We used a machine-learned model to estimate what the named method would give for every value below; these are not calculations or measurements. Some random noise has been added.

The short answer is that the ML-DFT-HSE06 binding energy (> 0 is attractive) for neutral pair from neutral constituents for the complex formed by a sulfur interstitial defect and silicon-site indium (S_{i}–In_{Si}) in 4H-silicon carbide is about 0.98 eV.
When the complex formed by an O vacancy and a Na interstitial in hafnium(IV) silicate (HfSiO₄) (I4₁/amd, tetragonal) is treated with ML-DFT-HSE06, the complex binding energy (neutral defects, > 0 is attractive) is 2.06 eV.
The entry for the Rh (fcc)/SiGe (001) heterointerface hosting Te occupying one Si site (remark: an idealized interface) records the ML-DFT-r2SCAN bulk-to-interface segregation energy as about -1.66 eV.
With ML-DFT-HSE06, the pair binding energy (neutral defects, isolated defects minus complex) for a vacancy–Mo defect pair (VSi–MoSi) in 3C-carborundum (F-43m, No. 216) is about 1.1 eV.
